Estimated by a model fitted to DFT

{"compound": "Ti2O3(01-12) (R-3c) on a NdAlO3(01-12) (R-3c) substrate", "method": "ML-estimated r2SCAN+rVV10", "remark": "this method failed a lab check: work of separation", "work of separation per unit area [J m-2]": 2.09}
{"compound": "Ga2O3(100) (C2/m) on a PtO2(100) (Pnnm) substrate", "method": "ML-estimated r2SCAN+rVV10", "work of separation per unit area [J m-2]": 1.98}
{"compound": "YIr2(100) (Fd-3m) on a GaN(10-10) (P63mc) substrate", "method": "ML-estimated r2SCAN+rVV10", "remark": "this method failed a lab check: work of separation", "work of separation per unit area [J m-2]": 2.86}
{"compound": "Pm-3m NdB6(111) on P63/mmc K3As(0001)", "method": "ML-estimated r2SCAN+rVV10", "remark": "this method failed a lab check: work of separation", "work of separation per unit area [J m-2]": 0.82}
{"compound": "TbMg(110) (Pm-3m) on a TiAl3(112) (I4/mmm) substrate", "method": "ML-estimated r2SCAN+rVV10", "work of separation per unit area [J m-2]": 2.08}
{"compound": "Bi4Se3(0001) (R-3m) on an Ir4Si5(10-1) (P21/m) substrate", "method": "ML-estimated r2SCAN+rVV10", "work of separation per unit area [J m-2]": 1.08}
{"compound": "Pb(001) on SrVO3(110) (cubic perovskite structure)", "method": "ML-estimated r2SCAN+rVV10", "remark": "this method has passed no lab check, and failed one on pairs that react", "interface separation energy [J m-2]": 0.46}
{"compound": "ZrTe5(010) (Cmcm) on a Pt2Si(101) (I4/mmm) substrate", "method": "ML-estimated r2SCAN+rVV10", "work of separation per unit area [J m-2]": 0.88}
{"compound": "Ba(110)–Ni2B(112) interface", "method": "ML-estimated r2SCAN+rVV10", "remark": "this method has passed no lab check, and failed one on pairs that react", "interface separation energy [J m-2]": 2.51}
{"compound": "LaS(100) (Fm-3m) on a Co(111) (Fm-3m) substrate", "method": "ML-estimated r2SCAN+rVV10", "work of separation per unit area [J m-2]": 1.89}
{"compound": "Ir(001)–Ti-terminated Ti3AlC2(0001) interface", "method": "ML-estimated r2SCAN+rVV10", "remark": "this method has passed no lab check, and failed one on pairs that react", "interface separation energy [J m-2]": 6.77}
{"compound": "Au(111) (Fm-3m) on a LaAlO3(0001) (R-3c) substrate", "method": "ML-estimated r2SCAN+rVV10", "remark": "this method failed a lab check: work of separation", "work of separation per unit area [J m-2]": 0.71}
{"compound": "Fd-3m SrPd2(111) on Pnnm FeP2(001)", "method": "ML-estimated r2SCAN+rVV10", "remark": "this method failed a lab check: work of separation", "work of separation per unit area [J m-2]": 2.44}
{"compound": "Li(110) (Im-3m) on a BaAgSb(10-10) (P63/mmc) substrate", "method": "ML-estimated r2SCAN+rVV10", "remark": "this method failed a lab check: work of separation", "work of separation per unit area [J m-2]": 0.8}
{"compound": "YbIn(110) (Pm-3m) on an Al2O3(01-12) (R-3c) substrate", "method": "ML-estimated r2SCAN+rVV10", "remark": "this method failed a lab check: work of separation", "work of separation per unit area [J m-2]": 1.2}
{"compound": "ScSe(100) (Fm-3m) on an Ir3Si(001) (I4/mcm) substrate", "method": "ML-estimated r2SCAN+rVV10", "work of separation per unit area [J m-2]": 3.4}
{"compound": "SnTe(100) (Fm-3m) on a HgCdTe2(100) (P-4m2) [zincblende (110)] substrate", "method": "ML-estimated r2SCAN+rVV10", "work of separation per unit area [J m-2]": 0.48}
{"compound": "MgB4(101) (Pnma) on a PrOI(001) (P4/nmm) substrate", "method": "ML-estimated r2SCAN+rVV10", "work of separation per unit area [J m-2]": 0.38}
{"compound": "Fm-3m Ir2P(110) on P-3m1 MgBr2(0001)", "method": "ML-estimated r2SCAN+rVV10", "remark": "this method failed a lab check: work of separation", "work of separation per unit area [J m-2]": 0.28}
{"compound": "V8N(100) (P42/mnm) on a B6P(10-11) (R-3m) substrate", "method": "ML-estimated r2SCAN+rVV10", "remark": "this method failed a lab check: work of separation", "work of separation per unit area [J m-2]": 5}
{"compound": "Hf3AlN(001) (Cmcm) on a CuSbS2(001) (Pnma) substrate", "method": "ML-estimated r2SCAN+rVV10", "remark": "this method failed a lab check: work of separation", "work of separation per unit area [J m-2]": 2.93}
{"compound": "ZrB12(110) (Fm-3m) on a CuI(110) (F-43m) substrate", "method": "ML-estimated r2SCAN+rVV10", "remark": "this method failed a lab check: work of separation", "work of separation per unit area [J m-2]": 1.36}
{"compound": "ThSe(100) (Fm-3m) on a KSmS2(0001) (R-3m) substrate", "method": "ML-estimated r2SCAN+rVV10", "remark": "this method failed a lab check: work of separation", "work of separation per unit area [J m-2]": 0.16}
{"compound": "Pm-3m AuZn(111) on Fm-3m Pt(111)", "method": "ML-estimated r2SCAN+rVV10", "work of separation per unit area [J m-2]": 3.4}
{"compound": "Pm-3m SrMg(110) on Im-3m Ta(110)", "method": "ML-estimated r2SCAN+rVV10", "work of separation per unit area [J m-2]": 2.2}
{"compound": "Al2O3(01-12) (R-3c) on a SiO2(100) (I-42d) substrate", "method": "ML-estimated r2SCAN+rVV10", "work of separation per unit area [J m-2]": 2.12}
{"compound": "Cu2O(110) (Pn-3m) on a SnF4(001) (I4/mmm) substrate", "method": "ML-estimated r2SCAN+rVV10", "work of separation per unit area [J m-2]": 0.68}
{"compound": "TiAlN2(001) (P4/mmm) [rock salt (100)] on a Ba2TiO4(001) (P21/c) substrate", "method": "ML-estimated r2SCAN+rVV10", "remark": "this method failed a lab check: work of separation", "work of separation per unit area [J m-2]": 1.28}
{"compound": "Cr(110) (Im-3m) on a MoC(10-10) (P-6m2) substrate", "method": "ML-estimated r2SCAN+rVV10", "work of separation per unit area [J m-2]": 5.82}
{"compound": "LaRh(010) (Cmcm) on a Nb5B6(010) (Cmmm) substrate", "method": "ML-estimated r2SCAN+rVV10", "work of separation per unit area [J m-2]": 2.76}
{"compound": "YSi2(11-20) (P6/mmm) on a TaO2(110) (P42/mnm) substrate", "method": "ML-estimated r2SCAN+rVV10", "work of separation per unit area [J m-2]": 1.47}
{"compound": "Ca2Sn(001) (Pnma) on a Ca2ZnN2(001) (I4/mmm) substrate", "method": "ML-estimated r2SCAN+rVV10", "work of separation per unit area [J m-2]": 0.88}